* SrHf0.75Sn0.25O3/KNbO3 on K0.5Ag0.5NbO3(001): an ML model of a dielectric-dependent hybrid+SOC (remark: this method failed a lab check) valence band offset E_v(SrHf0.75Sn0.25O3) − E_v(KNbO3) -0.47 eV
* junction between Ca0.5Pb0.5Zr0.5Hf0.5O3 and Ba0.5Ca0.5TiO3 (substrate: Ca0.5Pb0.5Zr0.5Hf0.5O3(001)): an ML model of a dielectric-dependent hybrid+SOC (remark: this method failed a lab check) valence band offset E_v(Ca0.5Pb0.5Zr0.5Hf0.5O3) − E_v(Ba0.5Ca0.5TiO3) 0.66 eV
* junction between CaTiO3 and CaHfO3 (substrate: KNbO3(001)): an ML model of a dielectric-dependent hybrid+SOC (remark: this method failed a lab check) valence band offset E_v(CaTiO3) − E_v(CaHfO3) 0.58 eV
* junction between β-AlIn0.25Ga0.75O3 and β-Ga2O3 (substrate: β-Al0.5Ga1.5O3(−201)): an ML model of a dielectric-dependent hybrid+SOC (remark: this method failed a lab check) valence band offset E_v(β-AlIn0.25Ga0.75O3) − E_v(β-Ga2O3) -0.02 eV
* β-Al0.75Ga1.25O3/β-Al1.5Ga0.5O3 on β-Ga2O3(010): an ML model of a dielectric-dependent hybrid+SOC (remark: this method failed a lab check) valence band offset E_v(β-Al0.75Ga1.25O3) − E_v(β-Al1.5Ga0.5O3) 0.15 eV
* junction between SrZrO3 and NaNbO3 (substrate: Ba0.5Pb0.5Hf0.5Ti0.5O3(001)): an ML model of a dielectric-dependent hybrid+SOC (remark: this method failed a lab check) valence band offset E_v(SrZrO3) − E_v(NaNbO3) -0.68 eV
* junction between β-Al1.25In0.25Ga0.5O3 and β-AlIn0.25Ga0.75O3 (substrate: β-Ga2O3(001)): an ML model of a dielectric-dependent hybrid+SOC (remark: this method failed a lab check) valence band offset E_v(β-Al1.25In0.25Ga0.5O3) − E_v(β-AlIn0.25Ga0.75O3) -0.08 eV
* junction between K0.5Na0.5TaO3 and CsSbO3 (substrate: KTaO3(001)): an ML model of a dielectric-dependent hybrid+SOC (remark: this method failed a lab check) valence band offset E_v(K0.5Na0.5TaO3) − E_v(CsSbO3) -0.04 eV
* SrZr0.75Hf0.25O3/SrHf0.25Sn0.75O3 on Ba0.5Sr0.5TiO3(001): an ML model of a dielectric-dependent hybrid+SOC (remark: this method failed a lab check) valence band offset E_v(SrZr0.75Hf0.25O3) − E_v(SrHf0.25Sn0.75O3) 0.23 eV
* BaZr0.25Ti0.75O3/La0.5Y0.5LuO3 on BaSnO3(001): an ML model of a dielectric-dependent hybrid+SOC (remark: this method failed a lab check) valence band offset E_v(BaZr0.25Ti0.75O3) − E_v(La0.5Y0.5LuO3) -0.24 eV
* junction between β-(Al0.25Ga0.75)2O3 and β-Al0.75In0.25GaO3 (substrate: β-Al1.25Ga0.75O3(010)): an ML model of a dielectric-dependent hybrid+SOC (remark: this method failed a lab check) valence band offset E_v(β-Al0.5Ga1.5O3) − E_v(β-Al0.75In0.25GaO3) 0.01 eV
* β-Al0.5Ga1.5O3/β-Al1.25In0.25Ga0.5O3 on β-Al0.25Ga1.75O3(010): an ML model of a dielectric-dependent hybrid+SOC (remark: this method failed a lab check) valence band offset E_v(β-Al0.5Ga1.5O3) − E_v(β-Al1.25In0.25Ga0.5O3) 0.21 eV
* junction between β-(Al0.25Ga0.75)2O3 and β-Al0.75In0.5Ga0.75O3 (substrate: β-Al0.25In0.25Lu1.5O3(001)): an ML model of a dielectric-dependent hybrid+SOC (remark: this method failed a lab check) valence band offset E_v(β-Al0.5Ga1.5O3) − E_v(β-Al0.75In0.5Ga0.75O3) 0.07 eV
* junction between β-Al0.5In0.5GaO3 and β-(In0.125Ga0.875)2O3 (substrate: β-Ga2O3(010)): an ML model of a dielectric-dependent hybrid+SOC (remark: this method failed a lab check) valence band offset E_v(β-Al0.5In0.5GaO3) − E_v(β-In0.25Ga1.75O3) 0.25 eV
* junction between β-Al0.25In0.25Ga1.5O3 and β-(Al0.625Ga0.375)2O3 (substrate: β-Ga2O3(001)): an ML model of a dielectric-dependent hybrid+SOC (remark: this method failed a lab check) valence band offset E_v(β-Al0.25In0.25Ga1.5O3) − E_v(β-Al1.25Ga0.75O3) 0.20 eV
* junction between LaAl0.5Sc0.5O3 and Sr0.5Pb0.5Zr0.75Ti0.25O3 (substrate: KNbO3(001)): an ML model of a dielectric-dependent hybrid+SOC (remark: this method failed a lab check) valence band offset E_v(LaAl0.5Sc0.5O3) − E_v(Sr0.5Pb0.5Zr0.75Ti0.25O3) -0.95 eV
* junction between Sr0.5Pb0.5Zr0.25Ti0.75O3 and CaHfO3 (substrate: LaGaO3(001)): an ML model of a dielectric-dependent hybrid+SOC (remark: this method failed a lab check) valence band offset E_v(Sr0.5Pb0.5Zr0.25Ti0.75O3) − E_v(CaHfO3) 1.38 eV
* junction between La0.5Y0.5Al0.5In0.5O3 and KTa0.5Nb0.5O3 (substrate: GdScO3(001)): an ML model of a dielectric-dependent hybrid+SOC (remark: this method failed a lab check) valence band offset E_v(La0.5Y0.5Al0.5In0.5O3) − E_v(KTa0.5Nb0.5O3) -0.14 eV
* junction between BaTi0.5Ge0.5O3 and CaZrO3 (substrate: BaHf0.25Ti0.75O3(001)): an ML model of a dielectric-dependent hybrid+SOC (remark: this method failed a lab check) valence band offset E_v(BaTi0.5Ge0.5O3) − E_v(CaZrO3) 0.60 eV
* junction between SrZr0.5Ti0.5O3 and PbSnO3 (substrate: Sr0.5Ca0.5SnO3(001)): an ML model of a dielectric-dependent hybrid+SOC (remark: this method failed a lab check) valence band offset E_v(SrZr0.5Ti0.5O3) − E_v(PbSnO3) -0.78 eV
* junction between AgTa0.75Nb0.25O3 and BiGa0.5Y0.5O3 (substrate: La0.5Y0.5ScO3(001)): an ML model of a dielectric-dependent hybrid+SOC (remark: this method failed a lab check) valence band offset E_v(AgTa0.75Nb0.25O3) − E_v(BiGa0.5Y0.5O3) -0.20 eV
* β-In0.25Ga1.75O3/β-Al1.5In0.5O3 on β-In0.75Sc1.25O3(−201): an ML model of a dielectric-dependent hybrid+SOC (remark: this method failed a lab check) valence band offset E_v(β-In0.25Ga1.75O3) − E_v(β-Al1.5In0.5O3) 0.25 eV
* junction between PbTiO3 and KTa0.25Nb0.75O3 (substrate: SrTiO3(001)): an ML model of a dielectric-dependent hybrid+SOC (remark: this method failed a lab check) valence band offset E_v(PbTiO3) − E_v(KTa0.25Nb0.75O3) 1.19 eV
* junction between Sr0.5Ca0.5TiO3 and BaSnO3 (substrate: NdScO3(001)): an ML model of a dielectric-dependent hybrid+SOC (remark: this method failed a lab check) valence band offset E_v(Sr0.5Ca0.5TiO3) − E_v(BaSnO3) 0.87 eV
* junction between Sr0.5Pb0.5TiO3 and SrSnO3 (substrate: Ba0.5Sr0.5TiO3(001)): an ML model of a dielectric-dependent hybrid+SOC (remark: this method failed a lab check) valence band offset E_v(Sr0.5Pb0.5TiO3) − E_v(SrSnO3) 1.78 eV
* LaGaO3/BaTi0.75Ge0.25O3 on NaTa0.5Nb0.5O3(001): an ML model of a dielectric-dependent hybrid+SOC (remark: this method failed a lab check) valence band offset E_v(LaGaO3) − E_v(BaTi0.75Ge0.25O3) -0.27 eV
* β-Al0.5In0.25Ga1.25O3/β-Al1.5In0.25Ga0.25O3 on β-Al1.25Ga0.75O3(001): an ML model of a dielectric-dependent hybrid+SOC (remark: this method failed a lab check) valence band offset E_v(β-Al0.5In0.25Ga1.25O3) − E_v(β-Al1.5In0.25Ga0.25O3) 0.37 eV
* junction between β-AlIn0.25Ga0.75O3 and β-AlIn0.5Ga0.5O3 (substrate: β-Al0.5Ga1.5O3(010)): an ML model of a dielectric-dependent hybrid+SOC (remark: this method failed a lab check) valence band offset E_v(β-AlIn0.25Ga0.75O3) − E_v(β-AlIn0.5Ga0.5O3) -0.06 eV
* junction between β-Al1.25In0.25Ga0.5O3 and β-Al0.75In0.25GaO3 (substrate: β-AlGaO3(010)): an ML model of a dielectric-dependent hybrid+SOC (remark: this method failed a lab check) valence band offset E_v(β-Al1.25In0.25Ga0.5O3) − E_v(β-Al0.75In0.25GaO3) -0.18 eV
* junction between Ba0.5Sr0.5Zr0.25Ti0.75O3 and AgTa0.75Sb0.25O3 (substrate: PrScO3(001)): an ML model of a dielectric-dependent hybrid+SOC (remark: this method failed a lab check) valence band offset E_v(Ba0.5Sr0.5Zr0.25Ti0.75O3) − E_v(AgTa0.75Sb0.25O3) -0.21 eV
* junction between PbSnO3 and AgSbO3 (substrate: PbSnO3(001)): an ML model of a dielectric-dependent hybrid+SOC (remark: this method failed a lab check) valence band offset E_v(PbSnO3) − E_v(AgSbO3) -0.08 eV
* junction between SrHfO3 and Sr0.5Pb0.5SnO3 (substrate: LaInO3(001)): an ML model of a dielectric-dependent hybrid+SOC (remark: this method failed a lab check) valence band offset E_v(SrHfO3) − E_v(Sr0.5Pb0.5SnO3) -0.86 eV